Formula  Space group  Method  Ideal PCE at 0.5 μm absorber thickness (direct transitions only) [%]
Li<sub>16</sub>TeI<sub>6</sub>Cl<sub>6</sub>O  #2  ML-r²SCAN shifted to the HSE06 gap  0.0
C10H12FeN6O2CuCr4  P-1  ML-r²SCAN+rVV10 shifted to the HSE06 gap  12.1